# ML estimates for known or invented materials

At the ML-r2SCAN+rVV10 level, Ca4As2O(001) covered by Ru(10-10) (remark: this method failed a lab check) shows an interfacial work of separation of 1.94 J m-2.
At the ML-r2SCAN level, the (110) face of cubic NaBaGeNbO6 (F-43m) shows a valence band maximum below the vacuum level of 6.57 eV.
At the ML-r2SCAN, quasi-harmonic to first order level, alpha-ThSiO4 shows a direction-averaged linear expansion coefficient αL(300 K) computed with the r2SCAN functional of 2.3 ppm/°C.
At the ML-r2SCAN with HSE06's shift level, amorphous Ti66Pb25Zr9 oxide (remark: a learned potential made the glass; this method failed a lab check) shows a predicted Tauc gap energy ET of 3.70 eV.
At the ML-HSE06 level, Zn-site vanadium in tetragonal ZnAl2GeN4 (I-42m) (remark: further charges may be stable) shows an E(-/0) - E_VBM of 4.17 eV.
At the ML-r2SCAN with hybrid band edges level, a Ga2AsP channel with an amorphous Y0.9Si0.1O1.55 dielectric (remark: a learned potential made the glass; this method failed a lab check) shows a ΔEc (barrier for electrons) of 1.58 eV.
According to ML-r2SCAN+U and HSE06, SnMnRu2O7 (Cmme) has an ε_inf of 7.13.
At the ML-BEEF-vdW, on RPBE's structures level, the (001) face of orthorhombic NiRu2 (Pnma) shows an energy of adsorption Ead of hydrogen at the BEEF-vdW level of -0.44 eV.
At the ML-r2SCAN level, orthorhombic Bi3NbO7 (C2221) shows an elastic shear modulus of 58 GPa.
At the ML-r2SCAN level, Rb4Fe3Cu9S8 (Pbcn) shows an incompressibility of 38.1 GPa.
At the ML-HSE06 level, tetragonal InAl2N3 (P42/mnm) shows a predicted band gap of 3.13 eV.
According to ML-HSE06+SOC, InGaP (In content 87.5%)/GaAsSb (Sb content 75%), (001) orientation, at the in-plane lattice constant of AlP0.8125Sb0.1875 (remark: this method failed a lab check) has a conduction band offset (GaAs0.25Sb0.75 relative to In0.875Ga0.125P) of 0.21 eV.
According to an ML model of a dielectric-dependent hybrid+SOC, PbSnO3/PbZr0.75Sn0.25O3 on SrTiO3(001) (remark: this method failed a lab check) has a conduction band offset (PbZr0.75Sn0.25O3 relative to PbSnO3) of 0.17 eV.
According to ML-r2SCAN, a neutral N vacancy in FrPN2 (P1) (N-rich) has an E_form of 2.74 eV.
According to ML-r2SCAN, a neutral vacancy on the B sublattice in rhombohedral Ce2Cr3B12W (R-3) (B-rich) has an E_form of 1.99 eV.
At the ML-HSE06+SOC level, CdS/InGaSb (In content 12.5%), (001) orientation, at the in-plane lattice constant of InAs0.75P0.25 (remark: this method failed a lab check) shows a conduction band offset (In0.125Ga0.875Sb relative to CdS) of 0.55 eV.
At the ML-r2SCAN level, a neutral Li vacancy in KLiTe (P4/nmm) (Li-rich) shows an E_form of 2.83 eV.
At the ML-r2SCAN level, Sr3Bi4O9 (Cc) (temperature: 300) shows an isotopically pure average lattice thermal conductivity at room temperature (r2SCAN, BTE) of 0.94 W/mK.
According to ML-r2SCAN, Ba2CuF6 (Cmce) (remark: without LO-TO splitting) has an ω_max(Γ) of 527 cm⁻¹.
At the ML-r2SCAN level, Zr4Cu5 (I4/m) shows an intraband plasma frequency of 2.77 eV.
According to ML-r2SCAN, monoclinic CuB6P3O16 (C2) has an effective hole mass of 24.7 m_e.
At the ML-r2SCAN level, monoclinic NbO2F (Cc) shows an isotopically pure average lattice thermal conductivity at room temperature (r2SCAN, BTE) of 3.6 W/mK.
At the ML-PBEsol level, the (10-12) face of hexagonal Sc4SnN2S (P-6m2) shows a γ_surf of 1.48 J m-2.
At the ML-RPBE level, the (211) surface of HfNbSb2 (Pmma) shows an adsorption energy of atomic chlorine at the GGA-RPBE level of -2.06 eV.
According to ML-r2SCAN, Pt3Pb on AlP(110) has a specific interfacial energy of -0.61 J m-2.
According to ML-r2SCAN+rVV10 with HSE06 band edges, Cmce P(010) on Ia-3 La2O3(110) has a valence band offset (P relative to La2O3) of 1.36 eV.
At the ML model of the study of a defect (r2SCAN, against HSE06's band edges) level, interstitial H in monoclinic RuO2 (C2/c) (remark: further charges may be stable) shows a defect formation energy (DFE) with EF at the center of the band gap, under defect-favoring growth conditions of 0.37 eV.
At the ML-r2SCAN level, glassy Co–B–P (59 at.% Co, 8 at.% B and 33 at.% P) (remark: a learned potential made the glass; the modulus is about 15% above a fully relaxed glass's) shows a modulus of elasticity in tension of 174 GPa.
According to ML-r2SCAN+rVV10 with HSE06 band edges, Al6Ge5(10-11) with a SrNb2O6(010) overlayer, fit 2 has a valence band offset (SrNb2O6 relative to Al6Ge5) of -3.97 eV.
According to ML-r2SCAN with hybrid band edges, amorphous NbTaO5 on 4H-SiC (remark: a learned potential made the glass; this method failed a lab check) has a ΔEc (barrier for electrons) of -0.01 eV.
At the ML-r2SCAN+rVV10 level, bilayer Pa3S4Cl (remark: this method failed a lab check) shows a work of adhesion of 0.340 J m-2.
According to ML-HSE06, amorphous Ta85La15 oxynitride with 17% N (remark: a learned potential made the glass) has a predicted Eg (with band tails) of 3.75 eV.